{"compound": "β-Ga0.5Al1.5O3/β-Al0.25In0.5Ga1.25O3 heterojunction on β-Al0.75Ga1.25O3(001)", "method": "an ML model of a dielectric-dependent hybrid+SOC", "remark": "this method failed a lab check", "ΔE_c (β-Al0.25In0.5Ga1.25O3 relative to β-Al1.5Ga0.5O3) [eV]": -1.61}
{"compound": "β-In0.5Al0.5GaO3/β-In0.5Al1.5O3 heterojunction on β-AlGaO3(010)", "method": "an ML model of a dielectric-dependent hybrid+SOC", "remark": "this method failed a lab check", "ΔE_c (β-Al1.5In0.5O3 relative to β-Al0.5In0.5GaO3) [eV]": 0.98}
{"compound": "β-Ga2O3/β-AlGaO3 heterojunction on β-Al1.25Lu0.75O3(001)", "method": "an ML model of a dielectric-dependent hybrid+SOC", "remark": "this method failed a lab check", "ΔE_c (β-AlGaO3 relative to β-Ga2O3) [eV]": 1.04}
{"compound": "β-Al1.25In0.25Ga0.5O3/β-Al1.5Ga0.5O3 on β-AlGaO3(010)", "method": "an ML model of a dielectric-dependent hybrid+SOC", "remark": "this method failed a lab check", "ΔE_c (β-Al1.5Ga0.5O3 relative to β-Al1.25In0.25Ga0.5O3) [eV]": 0.84}
{"compound": "SrSnO3/KNb0.25Ta0.75O3 heterojunction on GdScO3(001)", "method": "an ML model of a dielectric-dependent hybrid+SOC", "remark": "this method failed a lab check", "ΔE_c (KTa0.75Nb0.25O3 relative to SrSnO3) [eV]": -0.59}
{"compound": "Pb0.5Sr0.5ZrO3/SrTi0.5Hf0.5O3 heterojunction on PbSnO3(001)", "method": "an ML model of a dielectric-dependent hybrid+SOC", "remark": "this method failed a lab check", "ΔE_c (SrHf0.5Ti0.5O3 relative to Sr0.5Pb0.5ZrO3) [eV]": -0.64}
{"compound": "LaYO3/BaGe0.5Zr0.5O3 heterojunction on PbSnO3(001)", "method": "an ML model of a dielectric-dependent hybrid+SOC", "remark": "this method failed a lab check", "ΔE_c (BaZr0.5Ge0.5O3 relative to LaYO3) [eV]": -1.13}
{"compound": "PbSn0.75Ti0.25O3/Ca0.5Pb0.5Sn0.5Ti0.5O3 on BaSnO3(001)", "method": "an ML model of a dielectric-dependent hybrid+SOC", "remark": "this method failed a lab check", "ΔE_c (Ca0.5Pb0.5Sn0.5Ti0.5O3 relative to PbSn0.75Ti0.25O3) [eV]": 0.30}
{"compound": "β-AlGaO3/β-Ga1.5In0.5O3 heterojunction on β-Al0.5In0.25Ga1.25O3(−201)", "method": "an ML model of a dielectric-dependent hybrid+SOC", "remark": "this method failed a lab check", "ΔE_c (β-In0.5Ga1.5O3 relative to β-AlGaO3) [eV]": -0.95}
{"compound": "β-Al0.25In0.25Ga1.5O3/β-AlGaO3 on β-Al0.5Ga1.5O3(010)", "method": "an ML model of a dielectric-dependent hybrid+SOC", "remark": "this method failed a lab check", "ΔE_c (β-AlGaO3 relative to β-Al0.25In0.25Ga1.5O3) [eV]": 1.16}
{"compound": "β-Al0.25In0.5Ga1.25O3/β-Ga1.25Al0.75O3 heterojunction on β-Al1.25In0.25Ga0.5O3(−201)", "method": "an ML model of a dielectric-dependent hybrid+SOC", "remark": "this method failed a lab check", "ΔE_c (β-Al0.75Ga1.25O3 relative to β-Al0.25In0.5Ga1.25O3) [eV]": 0.69}
{"compound": "PbSnO3/Ba0.5Pb0.5Zr0.75Ge0.25O3 heterojunction on BaSnO3(001)", "method": "an ML model of a dielectric-dependent hybrid+SOC", "remark": "this method failed a lab check", "ΔE_c (Ba0.5Pb0.5Zr0.75Ge0.25O3 relative to PbSnO3) [eV]": 1.59}
{"compound": "YSc0.5Al0.5O3/KTaO3 heterojunction on KNbO3(001)", "method": "an ML model of a dielectric-dependent hybrid+SOC", "remark": "this method failed a lab check", "ΔE_c (KTaO3 relative to YAl0.5Sc0.5O3) [eV]": -2.76}
{"compound": "Ba0.5Ca0.5ZrO3/AgNbO3 on BaSnO3(001)", "method": "an ML model of a dielectric-dependent hybrid+SOC", "remark": "this method failed a lab check", "ΔE_c (AgNbO3 relative to Ba0.5Ca0.5ZrO3) [eV]": -2.16}
{"compound": "LaSc0.5Ga0.5O3/LaScO3 heterojunction on BaZr0.75Ti0.25O3(001)", "method": "an ML model of a dielectric-dependent hybrid+SOC", "remark": "this method failed a lab check", "ΔE_c (LaScO3 relative to LaGa0.5Sc0.5O3) [eV]": -0.21}
{"compound": "SrGe0.5Hf0.5O3/AgTaO3 heterojunction on SrHf0.25Ti0.75O3(001)", "method": "an ML model of a dielectric-dependent hybrid+SOC", "remark": "this method failed a lab check", "ΔE_c (AgTaO3 relative to SrHf0.5Ge0.5O3) [eV]": -2.68}
{"compound": "Sr0.5Ba0.5ZrO3/Ba0.5Pb0.5Hf0.75Ge0.25O3 heterojunction on PrScO3(001)", "method": "an ML model of a dielectric-dependent hybrid+SOC", "remark": "this method failed a lab check", "ΔE_c (Ba0.5Pb0.5Hf0.75Ge0.25O3 relative to Ba0.5Sr0.5ZrO3) [eV]": -0.36}
{"compound": "β-Ga1.75In0.25O3/β-AlGaO3 heterojunction on β-Al1.25In0.25Ga0.5O3(010)", "method": "an ML model of a dielectric-dependent hybrid+SOC", "remark": "this method failed a lab check", "ΔE_c (β-AlGaO3 relative to β-In0.25Ga1.75O3) [eV]": 1.41}
{"compound": "La0.5Y0.5Ga0.5Lu0.5O3/AgNbO3 heterojunction on SrTiO3(001)", "method": "an ML model of a dielectric-dependent hybrid+SOC", "remark": "this method failed a lab check", "ΔE_c (AgNbO3 relative to La0.5Y0.5Ga0.5Lu0.5O3) [eV]": -3.86}
{"compound": "LaY0.25Lu0.75O3/Pb0.5Sr0.5HfO3 heterojunction on PbHfO3(001)", "method": "an ML model of a dielectric-dependent hybrid+SOC", "remark": "this method failed a lab check", "ΔE_c (Sr0.5Pb0.5HfO3 relative to LaLu0.75Y0.25O3) [eV]": -1.92}
{"compound": "SrSnTe3/BaTi0.75Sn0.25O3 heterojunction on LaScO3(001)", "method": "an ML model of a dielectric-dependent hybrid+SOC", "remark": "this method failed a lab check", "ΔE_c (BaSn0.25Ti0.75O3 relative to SrSnTe3) [eV]": -0.19}
{"compound": "PbZrO3/LaScO3 heterojunction on LaScO3(001)", "method": "an ML model of a dielectric-dependent hybrid+SOC", "remark": "this method failed a lab check", "ΔE_c (LaScO3 relative to PbZrO3) [eV]": 1.96}
{"compound": "PbSnO3/YAlO3 heterojunction on Ca0.5Pb0.5Zr0.5Ge0.5O3(001)", "method": "an ML model of a dielectric-dependent hybrid+SOC", "remark": "this method failed a lab check", "ΔE_c (YAlO3 relative to PbSnO3) [eV]": 3.10}
{"compound": "β-AlGa0.5In0.5O3/β-Ga1.25Al0.75O3 heterojunction on β-Al0.5Ga1.5O3(−201)", "method": "an ML model of a dielectric-dependent hybrid+SOC", "remark": "this method failed a lab check", "ΔE_c (β-Al0.75Ga1.25O3 relative to β-AlIn0.5Ga0.5O3) [eV]": 0.37}